## Zn6Cu4HgI2O8 [C2]
ML-r2SCAN meta-GGA results
r2SCAN gap without the coupling: 0.64 eV

## C15H13ClN2Se [P-1]
ML-r2SCAN meta-GGA results
r2SCAN gap without the coupling: 2.70 eV

## Cu2NbO4F [Pma2]
ML-r2SCAN meta-GGA results
r2SCAN gap without the coupling: 1.27 eV

## K2PbBr4 [Pbam]
ML-r2SCAN meta-GGA results
r2SCAN gap without the coupling: 3.51 eV

## Bi3BO6 [Pnma]
ML-r2SCAN meta-GGA results
r2SCAN gap without the coupling: 2.63 eV

## Ba3ZrIn2Co2O11 [I23]
ML-r2SCAN meta-GGA results
r2SCAN gap without the coupling: 1.43 eV

## Na6BePt3Cl9F5 [P3]
ML-r2SCAN meta-GGA results
r2SCAN gap without the coupling: 2.03 eV

## NaTl2I3 [Immm]
ML-r2SCAN meta-GGA results
r2SCAN gap without the coupling: 2.75 eV

## Cs3Na5Sr3H14 [R-3m]
ML-r2SCAN meta-GGA results
r2SCAN gap without the coupling: 2.92 eV

## RbSbP2S6 [P21]
ML-r2SCAN meta-GGA results
r2SCAN gap without the coupling: 2.58 eV

## CsZnScTe3 [Cmcm]
ML-r2SCAN meta-GGA results
r2SCAN gap without the coupling: 1.21 eV

## LuYInSbO7 [Imma]
ML-r2SCAN meta-GGA results
r2SCAN gap without the coupling: 2.88 eV

## Ti2SbP2I2N9 [P-1]
ML-r2SCAN meta-GGA results
r2SCAN gap without the coupling: 1.03 eV

## Na2HfSO6 [P-4]
ML-r2SCAN meta-GGA results
r2SCAN gap without the coupling: 5.06 eV

## CsBa2PaO5 [Immm]
ML-r2SCAN meta-GGA results
r2SCAN gap without the coupling: 3.32 eV

## Sr2Y2ZnTi3O12 [P1]
ML-r2SCAN meta-GGA results
r2SCAN gap without the coupling: 2.72 eV